## ScNbO4 (C2/m), at 300 K
ML-r2SCAN results
median lifetime (heat carriers): 9 ps